# ML estimates

crystal  space group  method  predicted band gap [eV]
TiCo2Ga2  No. 139  ML-r²SCAN  0.00
MgIn3Ge4Rh6  No. 25  ML-r²SCAN  0.00
Zr7Ti4As2Ir4N  Cmmm  ML-r²SCAN  0.00
Sr2Mg17  No. 194  ML-r²SCAN  0.00